Machine-learning estimates, not calculations

{"compound": "AlB2(0001)/ZrB12(111) interface", "method": "ML-estimated r2SCAN+rVV10", "work per unit area to separate the interface into two free surfaces [J/m2]": 4.84}
{"compound": "PdHg(101)/ZnWO4(010) interface", "method": "ML-estimated r2SCAN+rVV10", "remark": "this method failed a lab check: work of separation", "work per unit area to separate the interface into two free surfaces [J/m2]": 0.57}
{"compound": "LiAlGe(110)/Ca3WO6(001) interface", "method": "ML-estimated r2SCAN+rVV10", "work per unit area to separate the interface into two free surfaces [J/m2]": 1.23}
{"compound": "Fm-3m TiN(100) on Pm-3m ZrRh3(110)", "method": "ML-estimated r2SCAN+rVV10", "work per unit area to separate the interface into two free surfaces [J/m2]": 2.82}
{"compound": "MgPd(100)/Mo(111) interface", "method": "ML-estimated r2SCAN+rVV10", "work per unit area to separate the interface into two free surfaces [J/m2]": 3.74}
{"compound": "Ta2Se(001)/cubic CuI(110) interface", "method": "ML-estimated r2SCAN+rVV10", "remark": "this method failed a lab check: work of separation", "work per unit area to separate the interface into two free surfaces [J/m2]": 0.27}
{"compound": "CuS2(100)/CaMoO4(001) interface", "method": "ML-estimated r2SCAN+rVV10", "remark": "this method failed a lab check: work of separation", "work per unit area to separate the interface into two free surfaces [J/m2]": 0.29}
{"compound": "Ti(0001) on Ta2O5(110) (B-type pentoxide structure)", "method": "ML-estimated r2SCAN+rVV10", "remark": "this method failed a lab check: a work of adhesion's change between two substrates", "reversible work per unit area to separate the interface into two free surfaces [J/m2]": 3.05}
{"compound": "Ag(001) on AlF3(11−20) (rhombohedral trifluoride structure)", "method": "ML-estimated r2SCAN+rVV10", "remark": "this method failed a lab check: a work of adhesion's change between two substrates", "reversible work per unit area to separate the interface into two free surfaces [J/m2]": 0.31}
{"compound": "Sc2O2S(0001)/SrO(100) interface", "method": "ML-estimated r2SCAN+rVV10", "work per unit area to separate the interface into two free surfaces [J/m2]": 0.66}
{"compound": "I4/mcm Hf2Si(211) on P-3m1 CaZn2P2(0001)", "method": "ML-estimated r2SCAN+rVV10", "remark": "this method failed a lab check: work of separation", "work per unit area to separate the interface into two free surfaces [J/m2]": 1.94}
{"compound": "Mo3Al2C(100)/Sr4P2O(001) interface", "method": "ML-estimated r2SCAN+rVV10", "remark": "this method failed a lab check: work of separation", "work per unit area to separate the interface into two free surfaces [J/m2]": 2}
{"compound": "Zn(0001)/CaSb2O6(10-11) interface", "method": "ML-estimated r2SCAN+rVV10", "remark": "this method failed a lab check: work of separation", "work per unit area to separate the interface into two free surfaces [J/m2]": 1.12}
{"compound": "I4/mmm Pt2Si(100) on Pm-3m Mg3NF3(100)", "method": "ML-estimated r2SCAN+rVV10", "remark": "this method failed a lab check: work of separation", "work per unit area to separate the interface into two free surfaces [J/m2]": 1.31}
{"compound": "Cmcm ScGe(111) on Pm-3m Ti3InN(100)", "method": "ML-estimated r2SCAN+rVV10", "work per unit area to separate the interface into two free surfaces [J/m2]": 2.79}
{"compound": "ZrB2(10-11)/VP(10-10) interface", "method": "ML-estimated r2SCAN+rVV10", "work per unit area to separate the interface into two free surfaces [J/m2]": 2.77}
{"compound": "Pm-3m NiAl(111) on R-3m NaYS2(0001)", "method": "ML-estimated r2SCAN+rVV10", "remark": "this method failed a lab check: work of separation", "work per unit area to separate the interface into two free surfaces [J/m2]": 1.14}
{"compound": "CoAl(110) on SiO2(111) (α-cristobalite structure)", "method": "ML-estimated r2SCAN+rVV10", "remark": "this method failed a lab check: a work of adhesion's change between two substrates", "reversible work per unit area to separate the interface into two free surfaces [J/m2]": 1}
{"compound": "Fm-3m Rh(111) on P-3m1 SnS2(0001)", "method": "ML-estimated r2SCAN+rVV10", "remark": "this method failed a lab check: work of separation", "work per unit area to separate the interface into two free surfaces [J/m2]": 1.97}
{"compound": "Sr2Ru3O10(100)/SrBi2Ta2O9(110) interface", "method": "ML-estimated r2SCAN+rVV10", "remark": "this method failed a lab check: work of separation", "work per unit area to separate the interface into two free surfaces [J/m2]": 1.29}
{"compound": "FeAl6(100)/TiSi(110) interface", "method": "ML-estimated r2SCAN+rVV10", "work per unit area to separate the interface into two free surfaces [J/m2]": 2.4}
{"compound": "TiRe(110)/NbRu(101) interface", "method": "ML-estimated r2SCAN+rVV10", "work per unit area to separate the interface into two free surfaces [J/m2]": 6.4}
{"compound": "Cu3Au(111)/Mg3Sb2(0001) interface", "method": "ML-estimated r2SCAN+rVV10", "remark": "this method failed a lab check: work of separation", "work per unit area to separate the interface into two free surfaces [J/m2]": 1.46}
{"compound": "Yb(110)/GaSe(0001) [P6_3/mmc] interface", "method": "ML-estimated r2SCAN+rVV10", "remark": "this method failed a lab check: work of separation", "work per unit area to separate the interface into two free surfaces [J/m2]": 0.92}
{"compound": "HfH2(101)/ZnGa2S4(100) interface", "method": "ML-estimated r2SCAN+rVV10", "remark": "this method failed a lab check: work of separation", "work per unit area to separate the interface into two free surfaces [J/m2]": 1.06}
{"compound": "film of Pd(111) on ruthenium diboride-type OsB2(210)", "method": "ML-estimated r2SCAN+rVV10", "remark": "this method has passed no lab check, and failed one on pairs that react", "reversible work per unit area to separate the interface into two free surfaces [J/m2]": 3.7}
{"compound": "Sb(01-15)/AuZn(100) interface", "method": "ML-estimated r2SCAN+rVV10", "work per unit area to separate the interface into two free surfaces [J/m2]": 1.18}
{"compound": "B13C2(0001)/V3Si(111) interface", "method": "ML-estimated r2SCAN+rVV10", "work per unit area to separate the interface into two free surfaces [J/m2]": 4.46}
{"compound": "Fm-3m Cu(100) on Cmcm ZrSi2(010)", "method": "ML-estimated r2SCAN+rVV10", "work per unit area to separate the interface into two free surfaces [J/m2]": 4.19}
{"compound": "Fm-3m Rh(110) on F-43m GaSb(110)", "method": "ML-estimated r2SCAN+rVV10", "remark": "this method failed a lab check: work of separation", "work per unit area to separate the interface into two free surfaces [J/m2]": 3.01}
{"compound": "NaBr(100)/SrBi2O4(100) interface", "method": "ML-estimated r2SCAN+rVV10", "work per unit area to separate the interface into two free surfaces [J/m2]": 0.28}
{"compound": "YB2(10-10)/tetragonal GeO2(110) interface", "method": "ML-estimated r2SCAN+rVV10", "remark": "this method failed a lab check: work of separation", "work per unit area to separate the interface into two free surfaces [J/m2]": 2.48}